At the ML-r2SCAN meta-GGA level, AgGaSe2 (silver gallium selenide) (space group C222) shows an energy separation between the two highest valence bands of 0.215 eV.
According to ML-r2SCAN+rVV10, Ni(001) on W2B(101) (CuAl2 structure) (remark: this method failed a lab check) has an adhesion energy Wad (capped at twice the metal's surface energy) of 5.1 J/m2.
At the ML-r2SCAN+rVV10 level, rhombohedral Sb2Te3 (0001) with a tetragonal ZrO2 (001) overlayer shows a shortest distance across the interface of 3.18 Å.
According to ML-r2SCAN+U shifted to the HSE06 gap, Zn2Ti3O8 (space group R-3m) has an ideal solar cell efficiency for a 0.5 μm thick absorber with direct absorption only of 0.2 %.